Approximate values from a learned model for known or invented materials (not simulated directly)

Task: estimate the ML-r2SCAN+rVV10 with HSE06 band edges result for a sulfur antisite on the yttrium site (SY) in S$_2$SeY$_2$ in No. 15 (in the growth regime where the defect forms most readily) (remark: further charges may be stable).
Answer: defect formation energy with E$_F$ halfway between the VBM and CBM 2.6 eV